Surrogate-model predictions

* hexagonal La2O3, nearest-neighbor pair of zinc replacing a lanthanum atom and carbon in place of one oxygen atom: ML-HSE06 (remark: shallow levels aren't counted) +1/-1 ionization level above the VBM 3.43 eV
* rock-salt MgO, phosphorus at an oxygen site beside carbon at an oxygen site: ML-predicted HSE06 (remark: shallow levels aren't counted) energy of the +2/+1 transition above the valence band top 2.23 eV
* crystalline InGaZnO4, with Ga and Zn ordered in rows, vacancy on the Ga site beside a Si atom occupying an O site: ML-HSE06 binding energy with the Fermi level at mid-gap 6.9 eV
* 4H-SiC, Al in place of one C atom paired with a F interstitial: estimated HSE06 (remark: shallow levels aren't counted) position of the 0/-1 level above the VBM 1.6 eV
* wurtzite BeO, N-on-O substitution and O at an interstitial site on neighbouring sites: ML-estimated HSE06 energy gain upon N_O(+1) + O_i(+1) → N_O–O_i(+2) 2.3 eV
* tetragonal ZrO2, Mg(i) with charge +2: ML-predicted HSE06 kinetic barrier to long-range diffusion 2.11 eV
* HfZrO4 (space group Pc), Ti_Hf-N_i pair, an ordered alloy: surrogate HSE06 (remark: shallow levels aren't counted) transition level below conduction band (-1/-2) 1.63 eV
* bixbyite In2O3 (space group Ia-3), P-on-In substitution with Si substituting for In as its nearest neighbour: ML-predicted HSE06 (remark: shallow levels aren't counted) distance of the +3/+1 level below the conduction band 0.23 eV
* HfO2 (space group Pca21), nearest-neighbour configuration of one Y atom in place of a host Hf atom and substitutional S on the O site: estimated HSE06 reaction energy gain for S_O(+6) + Y_Hf(-1) → S_O–Y_Hf(+5) 1.32 eV
* rutile SnO2, Sr_Sn substitutional defect and one Mg atom in place of a host Sn atom side by side: ML-estimated HSE06 (remark: shallow levels aren't counted) transition level above valence band (-2/-3) 2.17 eV
* zinc-blende AlAs, complex of Ga replacing an Al atom and Ta on the Al site: surrogate HSE06 (remark: shallow levels aren't counted) +2/+1 charge-state transition energy above the VBM 0.92 eV
* C (space group Fd-3m), Br_C-P_C complex: estimated HSE06 charge-conserving binding energy for Br_C(0) + P_C(+1) → Br_C–P_C(+1) -0.05 eV
* α-quartz SiO2 (space group P3221), single Lu atom replacing Si as a nearest neighbour of one Al atom in place of a host Si atom: ML-predicted HSE06 reaction energy gain for Al_Si(-1) + Lu_Si(-1) → Al_Si–Lu_Si(-2) -1.21 eV
* wurtzite ZnO (space group P63mc), Na substituting for Zn beside Fe replacing a Zn atom: estimated HSE06 binding energy (positive if they attract) (between neutral defects) 2.42 eV
* WS2, P interstitial with charge +1, bulk 2H: ML-r2SCAN migration enthalpy 1 eV
* alpha-Al2O3 (space group R-3c), substitutional phosphorus on the oxygen sublattice beside fluorine on the oxygen site: ML-predicted HSE06 stabilization energy of the pair in F_O(+1) + P_O(+4) → F_O–P_O(+5) -0.97 eV